Surrogate-model predictions

ML-estimated r²SCAN+rVV10 gives a film of TaB(010) on KrF2(101) (remark: this method failed a lab check: work of separation) a work of separation (WoS) of 6.32 J/m2. ML-estimated r²SCAN+rVV10 gives a film of Ge2ON2(110) on CaWO4(001) a work of separation (WoS) of 1.53 J/m2. ML-estimated r²SCAN+rVV10 gives a film of Ag3Sn(001) on HfRu(110) a work of separation (WoS) of 2.86 J/m2. ML-estimated r²SCAN+rVV10 predicts that Pnma Ni3B(010) on Im-3m Na(100) has a work of separation (WoS) of 1.73 J/m2. ML-estimated r²SCAN+rVV10 gives P63/mmc BaAgP(10-12) on Pnma PbCl2(001) a work of separation (WoS) of 0.72 J/m2. ML-estimated r²SCAN+rVV10 gives a film of ZrSi2(021) on NbB(111) a work of separation (WoS) of 3.54 J/m2. ML-estimated r²SCAN+rVV10 predicts that a film of Ca4P2O(101) on CuInSe2(110) has a work of separation (WoS) of 0.83 J/m2. ML-estimated r²SCAN+rVV10 predicts that Pmn21 Te2SO7(110) on Cmc21 Mg2PN3(100) has a work of separation (WoS) of 1.18 J/m2. ML-estimated r²SCAN+rVV10 predicts that a film of Pa(101) on TiGe2(111) has a work of separation (WoS) of 3.27 J/m2. ML-estimated r²SCAN+rVV10 predicts that a film of Na3OCl(110) on LaP(100) has a work of separation (WoS) of 0.91 J/m2. ML-estimated r²SCAN+rVV10 predicts that a film of ThN(100) on TmIn3(100) has a work of separation (WoS) of 1.84 J/m2. ML-estimated r²SCAN+rVV10 predicts that I-42m Cu2ZnSiTe4(001) on I4/mmm SnF4(001) has a work of separation (WoS) of 0.45 J/m2. ML-estimated r²SCAN+rVV10 predicts that a film of tetragonal MoO2(001) on Ga2AsP(001) [zincblende (100)] (remark: this method failed a lab check: work of separation) has a work of separation (WoS) of 1.08 J/m2. ML-estimated r²SCAN+rVV10 gives a film of NdGa2(0001) on ScNiSb(110) (remark: this method failed a lab check: work of separation) a work of separation (WoS) of 2.16 J/m2. ML-estimated r²SCAN+rVV10 gives a film of ThNi2(10-11) on LiO(0001) (remark: this method failed a lab check: work of separation) a work of separation (WoS) of 5.33 J/m2. ML-estimated r²SCAN+rVV10 gives a film of Cr5B3(001) on CaTiO3(010) (remark: this method failed a lab check: work of separation) a work of separation (WoS) of 3.9 J/m2. ML-estimated r²SCAN+rVV10 predicts that the La(111)/B-terminated YB2(0001) (aluminium diboride structure) interface (remark: this method has passed no lab check, and failed one on pairs that react) has an interfacial cleavage energy of 4.71 J/m2. ML-estimated r²SCAN+rVV10 gives the Mg(0001)/AlN(10−10) (wurtzite structure) interface (remark: this method failed its lab check) an interfacial cleavage energy of 1.55 J/m2. ML-estimated r²SCAN+rVV10 gives a film of ScB2(11-20) on Y2MoO6(100) (remark: this method failed a lab check: work of separation) a work of separation (WoS) of 2.53 J/m2. ML-estimated r²SCAN+rVV10 predicts that a film of NbP(001) on YbPd(111) has a work of separation (WoS) of 3.04 J/m2. ML-estimated r²SCAN+rVV10 predicts that a film of PtSn(10-11) on NiGe(101) has a work of separation (WoS) of 2.52 J/m2. ML-estimated r²SCAN+rVV10 predicts that P-6m2 WC(10-11) on Pnma ThSe2(101) (remark: this method failed a lab check: work of separation) has a work of separation (WoS) of 2.18 J/m2. ML-estimated r²SCAN+rVV10 predicts that a film of KN3(112) on LiF(100) has a work of separation (WoS) of 0.39 J/m2. ML-estimated r²SCAN+rVV10 gives a film of MgPdF6(0001) on SiO2(101) (P41212) a work of separation (WoS) of 1.45 J/m2.